# Surrogate-model predictions for possibly hypothetical materials

According to ML-r2SCAN, (Al2O3)0.6(Ta2O5)0.4 glass (remark: a learned potential made the glass) has an estimated bandgap with tail states of 3.83 eV.

According to ML-r2SCAN, crystalline Hf3TaN4 on an a-Al2O3 substrate, interfacial oxygen 2 nm⁻² (remark: a learned potential made the glass) has an unrelaxed interfacial separation energy per unit area of 3.10 J/m^2.